Crystal & Space group & Theory & Orientation-averaged linear expansion coefficient α(300 K) [ppm/°C] \\
\hline
tetragonal Y$_{4}$Ti$_{2}$W$_{2}$IN$_{6}$ & I4/m & ML-DFT-r2SCAN & 7 \\
cubic ScGa$_{3}$ & Pm-3m & ML-DFT-r2SCAN & 17 \\